Properties predicted by machine learning for materials that may not exist (not calculations)

ML-r2SCAN+rVV10 predicts that bilayer InSCl (remark: this method failed a lab check) has a work of adhesion (Wad) of 0.210 J/m^2. ML-r2SCAN+rVV10 predicts that orthorhombic Li2K2GeSe4 in Fddd, no. 70 has a bulk elastic modulus of 22.3 GPa. ML-r2SCAN+U predicts that monoclinic NiMgO2 in C2/m, no. 12 has a hole mass of 2.15 mₑ. ML-r²SCAN predicts that Se-doped Ag at 500 K has a GB segregation free energy of -0.34 eV. ML-r²SCAN gives S and Sc on each other's sites in Sc2SC in P63/mmc (charge: 0) a ΔE for site exchange of a nearby atom pair of 9.79 eV. ML-r²SCAN gives the (20-21) hexagonal Hf5Sb3B surface in P-6m2, no. 187 a surface energy σ of 1.35 J/m^2. ML-r2SCAN+rVV10 predicts that the (10-12) surface of Th2Sn3Zn in P63/mmc has an electron work function of 3.80 eV. ML-r2SCAN with hybrid band edges gives a-Sc0.7Zr0.3ON0.43 in contact with 1L-WS2 (remark: a learned potential made the glass; this method failed a lab check) a conduction band offset (Sc0.7Zr0.3O1N0.43 relative to WS2) of 1.78 eV.